Learned estimates of DFT results for possibly hypothetical materials.

When a (101)-oriented surface of tin sulfide SnS3 (P-42_1m, no. 113) is calculated with ML-r2SCAN, the ionization energy is 5.72 eV.

When a (11-20)-oriented surface of sodium aluminum tin phosphide NaAl2SnP3 (R3m, no. 160) is calculated with ML-r²SCAN+rVV10, the ionization energy is 4.77 eV.

We ran ML-r²SCAN+rVV10 with HSE06 band edges on P63cm GdInO3(10-10) on P-62m SrAs(10-10) (remark: 4f levels left out) and found that its valence band offset ΔE_v (positive if lower in SrAs) is -3.01 eV.

We ran ML-r²SCAN+rVV10 on tetragonal TlInTe2(100) with a cubic La(111) overlayer, lattice match 3 (remark: this method failed a lab check) and found that its work of interfacial separation is 1.75 J m-2.

We ran ML-r²SCAN+rVV10 on amorphous As24In17Te35Se24 (remark: a learned potential made the glass) and found that its Young's modulus is 22.6 GPa.

We ran ML-r²SCAN+rVV10 on a-Nb2O5-Ta2O5-TeO2-ZnO (12.5 mol% TeO2, 10.7 mol% Ta2O5 and 8.9 mol% ZnO, balance Nb2O5) (remark: a learned potential made the glass) and found that its ρ is 4.72 g/cc.

We ran ML-r²SCAN+rVV10 with HSE06 band edges on a substitutional Rb impurity at the Sr site in strontium manganese sulfide SrMnS2 (Pnma, no. 62) (in the growth regime where the defect forms most readily) (remark: further charges may be stable) and found that its defect formation energy with E_F halfway between the VBM and CBM is 0.00 eV.

When cubic SiGe(110) with a half-Heusler LiZnN(110) overlayer is calculated with ML-r²SCAN+rVV10 (remark: this method failed a lab check), the work of interfacial separation is 1.99 J m-2.

We ran ML-r2SCAN on FH2O2Tb (P2_1/m, no. 11) and found that its high-frequency relative permittivity is 2.95.

We ran ML-r²SCAN+rVV10 on H7C2Se2N3O2 (Pmc2_1, no. 26) and found that its effective mass of holes is 1.84 m₀.

We ran ML-r²SCAN+rVV10 on a-TiO2-HfO2-Ta2O5 (25.1 mol% HfO2 and 4.7 mol% Ta2O5, balance TiO2) (remark: a learned potential made the glass) and found that its Young's modulus is 126 GPa.

When a (01-11)-oriented surface of sodium lithium niobium telluride NaLiNb2Te4 (P-3m1, no. 164) is calculated with ML-r²SCAN+rVV10, the ionization energy is 4.09 eV.

We ran ML-r2SCAN on CTGS (Ca3Ga3O14Si2Ta) and found that its static dielectric constant κ is 23.9.

We ran ML-r²SCAN+rVV10 on a (010)-oriented surface of Ga2O4Se3Ti2 (C222, no. 21) (from the bulk band edges) and found that its ionization energy is 6.18 eV.

When BiAlTe (Pnma) is calculated with ML-r2SCAN, the ε_elec from r2SCAN is 10.9.

We ran ML-HSE06 on BaGeInTe4Y (P2/m, no. 10) and found that its predicted VBM–CBM gap is 1.08 eV.